Estimated by a model fitted to DFT

ML-predicted HSE06 gives the Al_Hf-Li_Hf pair in HfO2 (space group Pca21) (remark: shallow levels aren't counted) a thermodynamic -2/-4 level above the valence band of 2.14 eV.
estimated HSE06 predicts that Ca at a Ge site next to a N atom occupying an O site in quartz-type GeO2 has a neutral-state association energy of 2.14 eV.
ML-estimated HSE06 predicts that a Ca_Si substitution next to Ti at a Si site in 4H-SiC (remark: shallow levels aren't counted) has a CBM-referenced depth of ε(+1/0) of 2.88 eV.
ML-estimated HSE06 predicts that a Sn_Hf substitution beside P substituting for O in HfSiO4 (space group I41/amd) has a stabilization energy of the pair in P_O(+7) + Sn_Hf(0) → P_O–Sn_Hf(+7) of -0.14 eV.
estimated HSE06 gives Zn on Mg's site next to interstitial Cr in MgO (space group Fm-3m) (remark: shallow levels aren't counted) a ε(+1/0) − E_V of 4.86 eV.
ML-estimated HSE06 gives a nearest-neighbor pair of germanium in place of one aluminum atom and iron in place of one aluminum atom in wurtzite AlN a binding energy (positive if they attract) (Fe_Al(-1) + Ge_Al(+1) → Fe_Al–Ge_Al(0)) of 0.62 eV.
estimated HSE06 gives a complex of substitutional As on the In sublattice and B in place of one In atom in zinc-blende InP (remark: shallow levels aren't counted) a transition level above valence band (+2/+1) of 0.58 eV.
ML-estimated HSE06 gives P_i in the +3 charge state in zinc-blende ZnSe a hopping barrier for long-range diffusion of 1.14 eV.
ML-estimated HSE06 predicts that a nearest-neighbor pair of lanthanum substituting for germanium and boron at a germanium site in diamond-cubic Ge (space group Fd-3m) has a binding energy for B_Ge(-1) + La_Ge(0) → B_Ge–La_Ge(-1) of 0.6 eV.
ML-predicted HSE06 gives a nearest-neighbor pair of an extra, interstitial hydrogen atom and a tantalum atom occupying a gallium site in wurtzite GaN (remark: shallow levels aren't counted) a transition level below conduction band (+1/0) of 0.42 eV.
estimated HSE06 gives B on the In site next to Li in place of one Zn atom in InGaZnO4 (space group P2/m) (an ordered alloy) a binding energy for E_F pinned at mid-gap of 0.16 eV.
ML-HSE06 predicts that an extra Cl atom between lattice sites in the first coordination shell of Re on the Ti sublattice in anatase TiO2 has a binding energy of the +4 complex of -0.26 eV.